Predictions of a model fitted to DFT for known or invented materials.

At the ML-r2SCAN meta-GGA level, Na2BeGaSi2HO8 (P-1) (remark: without LO-TO splitting) shows a highest optical phonon frequency at Γ of 2482 1/cm.
At the ML-r2SCAN meta-GGA level, a dilute solid solution of nickel in Al (P63/mmc) shows a dissolution energy from the elemental solute of -0.82 eV.
At the ML-r2SCAN with HSE06 band edges level, RhGa on Si(110), with segregated Ge (remark: this method failed a lab check) shows a φBn of 0.59 eV.
At the ML-r2SCAN meta-GGA level, La4ZnCd (F-43m) shows a modulus of rigidity of 16.3 GPa.
At the ML-HSEsol level, AlLi26Te27 (Fm-3m) shows a predicted band gap Eg of 0.00 eV.
According to ML-r2SCAN+rVV10 with HSE06 band edges, In on Cd's site in CdBeSe2 (Pmn21) (remark: further charges may be stable) has a (0/+) donor level above the valence band of 2.16 eV.
According to ML-r2SCAN+rVV10 with HSE06 band edges, a Ge(110)/TlCl(110) junction has a valence band offset of Ge with respect to TlCl of 2.28 eV.
According to ML-r2SCAN meta-GGA, SrGa2O4 (P21/c) has an electron band mass of 0.37 m₀.
At the ML-r2SCAN meta-GGA level, a (110) slab of Ca3(VO4)2 (C2/c) shows an E_surf of 0.77 J/m^2.
At the ML-r2SCAN+rVV10 level, a (11-2) slab of PrSc3(BO3)4 (C2/c) shows an E_surf of 1.14 J/m^2.
According to ML-r2SCAN+rVV10 with HSE06 band edges, a K(110)/Sr2TiO4(001) (K2NiF4 structure) stack has a φBn of 0.20 eV.
At the ML-r2SCAN meta-GGA level, LaCu2GeSi (I4mm) shows a plasma frequency of 4.89 eV.
According to ML-RPBE, a (41-50) slab of CeSnF6 (R-3) has an E_ads(S) from RPBE of 0.94 eV.
At the ML-r2SCAN meta-GGA level, the (110) surface of InNbO4 (Cmcm) shows an ionization potential (IP) of 8.04 eV.
According to ML-r2SCAN meta-GGA, the Ag3Sr–HfSiO4 interface (remark: a learned potential made the glass) has an ideal work of separation with unrelaxed surfaces of 1.58 J/m^2.
At the ML-r2SCAN meta-GGA level, a (20-1) slab of Sr8Pt5 (C2/m) shows an electron work function of 2.62 eV.